Machine-learning estimates, not calculations

With surrogate r²SCAN+rVV10, we obtain for P63/mmc Ti3AlC2(0001) on Pm-3m PdCu3(111) an interfacial work of separation of 4.4 J m⁻².